# Approximate values from a learned model for known or invented materials

[ML-r2SCAN+rVV10] Ti(0001) on top of KCl(110) (remark: this method failed a lab check): work of separation = 0.76 J/m2
[ML-r2SCAN+rVV10] Nb(110) on top of LiGaO2(010) (remark: this method failed a lab check): work of separation = 2.33 J/m2
[ML-r2SCAN+rVV10] Co(0001) on top of WC-terminated W2C(110) (remark: this method failed a lab check): work of separation = 4.29 J/m2
[ML-r2SCAN+rVV10] Al(111) on top of Mg2SiO4(100) (remark: this method failed a lab check): work of separation = 0.86 J/m2
[ML-r2SCAN+rVV10] Ba(110) on top of corundum-type Ga2O3(0001) (remark: this method failed a lab check): work of separation = 2.01 J/m2
[ML-r2SCAN+rVV10] Sn(100) on top of MgB2(10−11) (remark: this method failed a lab check): work of separation = 1.52 J/m2
[ML-r2SCAN+rVV10] Nb(110) on top of W-terminated WC(0001) (remark: this method failed a lab check): work of separation = 5.22 J/m2
[ML-r2SCAN+rVV10] Co(0001) on top of MoO2(−101) (remark: this method failed a lab check): work of separation = 1.87 J/m2
[ML-r2SCAN+rVV10] Mo(110) on top of Al-terminated LiAlO2(101) (remark: this method failed a lab check): work of separation = 2.06 J/m2
[ML-r2SCAN+rVV10] Mg(0001) on top of Ta2C(01−11) (remark: this method failed a lab check): work of separation = 2.28 J/m2
[ML-r2SCAN+rVV10] Sr(001) on top of LaInO3(010) (remark: this method failed a lab check): work of separation = 2.76 J/m2
[ML-r2SCAN+rVV10] Cu3Au(111) on top of La2SiO5(100) (remark: this method failed a lab check): work of separation = 0.91 J/m2
[ML-r2SCAN+rVV10] Pd(111) on top of RuO2(110) (remark: this method failed a lab check): work of separation = 1.88 J/m2
[ML-r2SCAN+rVV10] Sb(0001) on top of Ti5Si3(10−10) (remark: this method failed a lab check): work of separation = 1.42 J/m2
[ML-r2SCAN+rVV10] Rh(111) on Ti2N(111) (anti-rutile structure) (remark: this method failed a lab check): work of separation = 4.36 J/m2
[ML-r2SCAN+rVV10] CoAl(110) on top of WO3(001) (remark: this method failed a lab check): work of separation = 1.05 J/m2
[ML-r2SCAN+rVV10] Ru(0001) on TaB(101) (CrB structure) (remark: this method failed a lab check): work of separation = 4.97 J/m2
[ML-r2SCAN+rVV10] Ag(001) on top of SrF2(110) (remark: this method failed a lab check): work of separation = 0.44 J/m2
[ML-r2SCAN+rVV10] Ti(0001) on top of YF3(010) (remark: this method failed a lab check): work of separation = 0.98 J/m2
[ML-r2SCAN+rVV10] Pt(111) on top of Ti2N(111) (remark: this method failed a lab check): work of separation = 4.41 J/m2
[ML-r2SCAN+rVV10] Sr(001) on top of PtCoO2(11−20) (remark: this method failed a lab check): work of separation = 2.90 J/m2
[ML-r2SCAN+rVV10] Pd(111) on NiGe(011) (MnP structure) (remark: this method failed a lab check): work of separation = 3.18 J/m2
[ML-r2SCAN+rVV10] Ce(001) on SiO2(101) (α-cristobalite structure) (remark: this method failed a lab check): work of separation = 0.44 J/m2
[ML-r2SCAN+rVV10] Pt3Sn(111) on top of polar orthorhombic hafnia-type HfO2(110) (remark: this method failed a lab check): work of separation = 1.55 J/m2